| Compound | Symmetry | Case | Functional | Formation energy of the unrelaxed defect [eV] |
|---|---|---|---|---|
| La3Ir | #223 | neutral Ir vacancy (V_Ir), Ir-rich | ML-r²SCAN | 2.8 |